Estimated by a model fitted to DFT

With ML-estimated r2SCAN+rVV10, we obtain for Hf5Ge3 (10-10) on top of β-Co (100) a work per unit area to separate the interface into two free surfaces of 4.36 J/m2.
Calculations on MgPd (100) on top of GeSb2Te4 (0001) with ML-estimated r2SCAN+rVV10 (remark: this method failed a lab check: work of separation) yield a work per unit area to separate the interface into two free surfaces of 1.34 J/m2.
With ML-estimated r2SCAN+rVV10, we obtain for Ru (0001) on top of ZnSb (001) (remark: this method failed a lab check: work of separation) a work per unit area to separate the interface into two free surfaces of 2.49 J/m2.
With ML-estimated r2SCAN+rVV10, we obtain for BeS (110) on top of P2O5 (100) a work per unit area to separate the interface into two free surfaces of 0.47 J/m2.
With ML-estimated r2SCAN+rVV10, we obtain for Re(0001) on Y2SiO5(−111) (X2 oxyorthosilicate structure) (remark: this method failed a lab check: a work of adhesion's change between two substrates) a reversible work per unit area to separate the interface into two free surfaces of 1.23 J/m2.
With ML-estimated r2SCAN+rVV10, we obtain for R-3c InF3(10-14) on F-43m SiC(111)A a work per unit area to separate the interface into two free surfaces of 2.96 J/m2.
Calculations on Fm-3m PrH2(111) on P-3m1 TiTe2(0001) with ML-estimated r2SCAN+rVV10 yield a work per unit area to separate the interface into two free surfaces of 1.28 J/m2.
Calculations on YB6 (110) on top of tetragonal PbTiO3 (210) with ML-estimated r2SCAN+rVV10 (remark: this method failed a lab check: work of separation) yield a work per unit area to separate the interface into two free surfaces of 2.06 J/m2.
Calculations on ThP (100) on top of SrCN2 (01-12) with ML-estimated r2SCAN+rVV10 (remark: this method failed a lab check: work of separation) yield a work per unit area to separate the interface into two free surfaces of 1.11 J/m2.
Calculations on C2/m TaTe2(20-1) on Fm-3m PtSn2(110) with ML-estimated r2SCAN+rVV10 yield a work per unit area to separate the interface into two free surfaces of 0.55 J/m2.
With ML-estimated r2SCAN+rVV10, we obtain for Pnma TiSi(110) on Pm-3m HoHg(110) a work per unit area to separate the interface into two free surfaces of 2.5 J/m2.
Calculations on Fm-3m Yb(100) on P6/mmm ZrB2(11-20) with ML-estimated r2SCAN+rVV10 yield a work per unit area to separate the interface into two free surfaces of 2.4 J/m2.
Calculations on CuInSe2 (110) on top of CaMg2N2 (10-11) with ML-estimated r2SCAN+rVV10 yield a work per unit area to separate the interface into two free surfaces of 0.72 J/m2.
With ML-estimated r2SCAN+rVV10, we obtain for PrPt2 (110) on top of rhombohedral LaAlO3 (11-20) (remark: this method failed a lab check: work of separation) a work per unit area to separate the interface into two free surfaces of 2.05 J/m2.
Calculations on Nb5Te4 (110) on top of TiRe (110) with ML-estimated r2SCAN+rVV10 yield a work per unit area to separate the interface into two free surfaces of 2.62 J/m2.
Calculations on cubic CdS (100) on top of DyCl3 (001) with ML-estimated r2SCAN+rVV10 yield a work per unit area to separate the interface into two free surfaces of 0.25 J/m2.
Calculations on AlGaN2 (100) [wurtzite (11-20)] on top of TlF (100) with ML-estimated r2SCAN+rVV10 yield a work per unit area to separate the interface into two free surfaces of 0.58 J/m2.
With ML-estimated r2SCAN+rVV10, we obtain for TiB2 (10-12) on top of AgCl (100) (remark: this method failed a lab check: work of separation) a work per unit area to separate the interface into two free surfaces of 2.37 J/m2.
Calculations on NiSi2 (110) on top of Ta2AlC (0001) with ML-estimated r2SCAN+rVV10 yield a work per unit area to separate the interface into two free surfaces of 4.33 J/m2.
Calculations on LaNi2 (110) on top of Cs2PtC2 (10-10) with ML-estimated r2SCAN+rVV10 (remark: this method failed a lab check: work of separation) yield a work per unit area to separate the interface into two free surfaces of 0.71 J/m2.
With ML-estimated r2SCAN+rVV10, we obtain for Fd-3m Ti2C(110) on F-43m TiCoSb(110) (remark: this method failed a lab check: work of separation) a work per unit area to separate the interface into two free surfaces of 3.08 J/m2.
Calculations on ZrB12 (100) on top of HfO2 (001) (Pbca) with ML-estimated r2SCAN+rVV10 (remark: this method failed a lab check: work of separation) yield a work per unit area to separate the interface into two free surfaces of 2.44 J/m2.
Calculations on V6Si5 (110) on top of SrMg2Sb2 (10-11) with ML-estimated r2SCAN+rVV10 (remark: this method failed a lab check: work of separation) yield a work per unit area to separate the interface into two free surfaces of 1.45 J/m2.
Calculations on P63/mmc Ti(10-11) on Pnnm FeAs2(001) with ML-estimated r2SCAN+rVV10 (remark: this method failed a lab check: work of separation) yield a work per unit area to separate the interface into two free surfaces of 4.46 J/m2.
With ML-estimated r2SCAN+rVV10, we obtain for P63/mmc V2GaC(0001) on Pnma SnSe(100) (remark: this method failed a lab check: work of separation) a work per unit area to separate the interface into two free surfaces of 2.56 J/m2.
With ML-estimated r2SCAN+rVV10, we obtain for ZrRu (100) on top of RbLaO2 (0001) (remark: this method failed a lab check: work of separation) a work per unit area to separate the interface into two free surfaces of 0.52 J/m2.
Calculations on Pt (001) on a MnP-structured NiGe (011) substrate with ML-estimated r2SCAN+rVV10 (remark: this method has passed no lab check, and failed one on pairs that react) yield a reversible work per unit area to separate the interface into two free surfaces of 3.71 J/m2.
With ML-estimated r2SCAN+rVV10, we obtain for ScSb (100) on top of Cr (100) a work per unit area to separate the interface into two free surfaces of 2.53 J/m2.
Calculations on Tm (0001) on top of SbI3 (0001) with ML-estimated r2SCAN+rVV10 (remark: this method failed a lab check: work of separation) yield a work per unit area to separate the interface into two free surfaces of 2.02 J/m2.
With ML-estimated r2SCAN+rVV10, we obtain for Pm-3m Ca3SnO(110) on R3m BaTiO3(11-20) a work per unit area to separate the interface into two free surfaces of 1.03 J/m2.
Calculations on HfIr3 (100) on top of cubic ZnS (110) with ML-estimated r2SCAN+rVV10 (remark: this method failed a lab check: work of separation) yield a work per unit area to separate the interface into two free surfaces of 2.49 J/m2.
Calculations on WSi2 (001) on top of Ba2SnO4 (001) with ML-estimated r2SCAN+rVV10 (remark: this method failed a lab check: work of separation) yield a work per unit area to separate the interface into two free surfaces of 1.14 J/m2.